Machine-learning estimates, not calculations

compound; method; remark; result
CdTe (110) [F4̄3m] on top of Ga₃PO₇ (112̄0) [R3m]; estimated r2SCAN+rVV10; -; work per unit area to separate the interface into two free surfaces 1.06 J m-2
C2221 Y3TaO7(100) on Pnnm CaCl2(010); estimated r2SCAN+rVV10; -; work per unit area to separate the interface into two free surfaces 0.68 J m-2
TaC (100) [Fm3̄m] on top of TbNiSb (100) [F4̄3m]; estimated r2SCAN+rVV10; this method failed a lab check: work of separation; work per unit area to separate the interface into two free surfaces 1.89 J m-2
Cu₃Al (021) [Pmmn] on top of Ti₃AlN (100) [Pm3̄m]; estimated r2SCAN+rVV10; -; work per unit area to separate the interface into two free surfaces 3.01 J m-2
PtF₄ (010) [Fdd2] on top of BeO (0001)B [P6₃mc]; estimated r2SCAN+rVV10; -; work per unit area to separate the interface into two free surfaces 1.22 J m-2
Fm-3m Cu(111) on Pm-3m Sc3InN(110); estimated r2SCAN+rVV10; -; work per unit area to separate the interface into two free surfaces 2.27 J m-2
P4/mmm FePd(001) on P-3m1 HfTe2(0001); estimated r2SCAN+rVV10; -; work per unit area to separate the interface into two free surfaces 1.39 J m-2
YMg (100) [Pm3̄m] on top of HfGeTe₄ (010) [Cmc2₁]; estimated r2SCAN+rVV10; this method failed a lab check: work of separation; work per unit area to separate the interface into two free surfaces 2.48 J m-2
Ti₂C (111) [Fd3̄m] on top of CaI₂ (0001) [P3̄m1]; estimated r2SCAN+rVV10; this method failed a lab check: work of separation; work per unit area to separate the interface into two free surfaces 0.39 J m-2
IrO₂ (100) [P4₂/mnm] on top of YAlO₃ (001) [Pnma]; estimated r2SCAN+rVV10; this method failed a lab check: work of separation; work per unit area to separate the interface into two free surfaces 3.46 J m-2
Sc(0001) on ZrN(001) (rock salt structure); estimated r2SCAN+rVV10; this method has passed no lab check, and failed one on pairs that react; reversible work per unit area to separate the interface into two free surfaces 2.67 J m-2
PrScO₃ (001) [Pnma] on top of BaTiO₃ (110) [P4mm]; estimated r2SCAN+rVV10; -; work per unit area to separate the interface into two free surfaces 2.82 J m-2
TaGe₂ (0001) [P6₂22] on top of Ta₃B₂ (110) [P4/mbm]; estimated r2SCAN+rVV10; -; work per unit area to separate the interface into two free surfaces 4.47 J m-2
Cmc21 MoP2(010) on I4/mmm TiGa3(112); estimated r2SCAN+rVV10; -; work per unit area to separate the interface into two free surfaces 1.96 J m-2
Li (100) [Im3̄m] on top of NiAs (101̄1) [P6₃/mmc]; estimated r2SCAN+rVV10; -; work per unit area to separate the interface into two free surfaces 2.22 J m-2
Ti (101̄0) [P6₃/mmc] on top of Rb₂HgO₂ (101) [I4/mmm]; estimated r2SCAN+rVV10; this method failed a lab check: work of separation; work per unit area to separate the interface into two free surfaces 2.64 J m-2
Zr₂Si (001) [I4/mcm] on top of Co₂FeAl (110) [Fm3̄m]; estimated r2SCAN+rVV10; -; work per unit area to separate the interface into two free surfaces 3.86 J m-2
CuInS₂ (101) [I4̄2d] on top of TeO₂ (110) [P4₁2₁2]; estimated r2SCAN+rVV10; -; work per unit area to separate the interface into two free surfaces 0.72 J m-2
Fm-3m Ca(111) on P63/mmc ScTe(10-13); estimated r2SCAN+rVV10; -; work per unit area to separate the interface into two free surfaces 1.22 J m-2
NdGa₂ (101̄2) [P6/mmm] on top of Hf₂Ge (101) [I4/mcm]; estimated r2SCAN+rVV10; -; work per unit area to separate the interface into two free surfaces 2.53 J m-2
P63/mmc AuSn(10-11) on Fm-3m YSe(100); estimated r2SCAN+rVV10; -; work per unit area to separate the interface into two free surfaces 1.35 J m-2
I4/mcm TiSb2(101) on Pm-3m TmMg(110); estimated r2SCAN+rVV10; -; work per unit area to separate the interface into two free surfaces 2.32 J m-2
Cu₂SnTe₃ (010) [Imm2] on top of NbIr (110) [P4/mmm]; estimated r2SCAN+rVV10; -; work per unit area to separate the interface into two free surfaces 2.42 J m-2
Nb₃S₄ (101̄0) [P6₃/m] on top of SrGa₄O₇ (001) [C2/c]; estimated r2SCAN+rVV10; this method failed a lab check: work of separation; work per unit area to separate the interface into two free surfaces 1.53 J m-2
P-421m BaS3(100) on Cmce LaOS(111); estimated r2SCAN+rVV10; -; work per unit area to separate the interface into two free surfaces 0.67 J m-2
Fm-3m PtSn2(111) on R-3m CaGa2As2(10-14); estimated r2SCAN+rVV10; this method failed a lab check: work of separation; work per unit area to separate the interface into two free surfaces 0.89 J m-2
HfC (100) [Fm3̄m] on top of Ga₂Te₅ (100) [I4/m]; estimated r2SCAN+rVV10; this method failed a lab check: work of separation; work per unit area to separate the interface into two free surfaces 0.6 J m-2
BeSe (100) [F4̄3m] on top of Ca₂ZnN₂ (001) [I4/mmm]; estimated r2SCAN+rVV10; -; work per unit area to separate the interface into two free surfaces 2.02 J m-2
HfSiO₄ (100) [I4₁/amd] on top of MgAl₂C₂ (0001) [P3̄m1]; estimated r2SCAN+rVV10; -; work per unit area to separate the interface into two free surfaces 1.27 J m-2
YbHg (110) [Pm3̄m] on top of Pd (110) [Fm3̄m]; estimated r2SCAN+rVV10; -; work per unit area to separate the interface into two free surfaces 3.51 J m-2
CuTe (001) [Pmmn] on top of AlInN₂ (010) [Pmc2₁] [wurtzite (10-10)]; estimated r2SCAN+rVV10; this method failed a lab check: work of separation; work per unit area to separate the interface into two free surfaces 0.53 J m-2
ThGe (100) [Fm3̄m] on top of Au (110) [Fm3̄m]; estimated r2SCAN+rVV10; -; work per unit area to separate the interface into two free surfaces 2.66 J m-2